Surrogate-model predictions (not simulated directly)

When IrPdPtTa (Pmmm, orthorhombic) is calculated with ML-DFT (r2SCAN), the stiffness coefficient c12 is 224 GPa.
When AlBe2Cs3H10 (P1, triclinic) is calculated with ML-DFT (r2SCAN), the largest phonon frequency in the Brillouin zone is 1835 1/cm.